Machine-learning estimates for possibly hypothetical materials (not simulated directly).

- Ag3Br6Co (P2_1/c, monoclinic): ML-r2SCAN+U and HSE06 static dielectric constant 11